Estimates, from a fitted model

For each compound: ML-estimated Debye θ [K]; ML-estimated volume per atom [Å^3]; ML-estimated formation enthalpy [eV/atom]; ML-estimated room-temperature thermal conductivity [W/(m K)]
NbAlZr, 340 18.97 -0.37 13.9
Rh2Sb0.95Ga0.05, 280 15.99 -0.42 7.0
BaAg6As2, 190 20.9 -0.27 12.8
Ru2Mg2O7, 590 10.61 -1.78 6.4
DyNi0.74Bi1.584As0.176, 190 23.8 -0.66 8.6
Ni4Gd3, 220 18.54 -0.38 10.4
NiInLa, 220 22.4 -0.51 8.9
Rh2InTi, 340 15.39 -0.73 20.5